Surrogate-model predictions

nickel antimonide (0001) (P63/mmc) deposited on KYS2(0001) (R-3m)
functional: estimated r2SCAN+rVV10
remark: this method failed a lab check: work of separation
ideal work of separation: 0.34 J m⁻²

tantalum disilicide (10-10) (P6422) deposited on potassium hexachloropalladate(IV) (110) (Fm-3m)
functional: estimated r2SCAN+rVV10
remark: this method failed a lab check: work of separation
ideal work of separation: 2.04 J m⁻²

magnesium scandium sulfide (110) (Fd-3m) deposited on lanthanum zirconate (110) (Fd-3m)
functional: estimated r2SCAN+rVV10
ideal work of separation: 0.88 J m⁻²

scandium diboride (0001) (P6/mmm) deposited on aluminum(110) (Fm-3m)
functional: estimated r2SCAN+rVV10
ideal work of separation: 3.57 J m⁻²

titanium dioxide (101) (anatase type) with a rhenium(0001) overlayer
functional: estimated r2SCAN+rVV10
remark: this method failed a lab check: a work of adhesion's change between two substrates
ideal work of separation: 1.29 J m⁻²

YbIn(100) (Pm-3m) deposited on YAg(111) (Pm-3m)
functional: estimated r2SCAN+rVV10
ideal work of separation: 2.54 J m⁻²

Pm-3m LaMg(111) on P-3m1 Ba5Ta4O15(0001)
functional: estimated r2SCAN+rVV10
remark: this method failed a lab check: work of separation
ideal work of separation: 1.95 J m⁻²

molybdenum mononitride (11-20) (P63mc) deposited on gallium nitride (11-20) (P63mc)
functional: estimated r2SCAN+rVV10
remark: this method failed a lab check: work of separation
ideal work of separation: 2.6 J m⁻²

FeCo(110) (Pm-3m) deposited on Sr3Ti2O7(001) (I4/mmm)
functional: estimated r2SCAN+rVV10
remark: this method failed a lab check: work of separation
ideal work of separation: 0.86 J m⁻²

P42/nmc HfO2(001) on Fm-3m Rb2PtCl6(100)
functional: estimated r2SCAN+rVV10
ideal work of separation: 0.23 J m⁻²

discandium carbide (0001) (P-3m1) deposited on niobium pentoxide (100) (C2/c)
functional: estimated r2SCAN+rVV10
remark: this method failed a lab check: work of separation
ideal work of separation: 4.82 J m⁻²

I41/amd Mo2N(101) on I41/amd Sn(100)
functional: estimated r2SCAN+rVV10
ideal work of separation: 3.33 J m⁻²

cadmium chloride (0001) (R-3m) deposited on aluminum arsenate (0001) (P3121)
functional: estimated r2SCAN+rVV10
ideal work of separation: 0.28 J m⁻²

rock salt-structured barium oxide (110) with a CuPd(110) overlayer
functional: estimated r2SCAN+rVV10
remark: this method failed a lab check: a work of adhesion's change between two substrates
ideal work of separation: 1.36 J m⁻²

P4/mmm NbIr(101) on Pm-3m NbIr3(100)
functional: estimated r2SCAN+rVV10
ideal work of separation: 5.5 J m⁻²

PtSn2(111) (Fm-3m) deposited on praseodymium dihydride (110) (Fm-3m)
functional: estimated r2SCAN+rVV10
ideal work of separation: 1.38 J m⁻²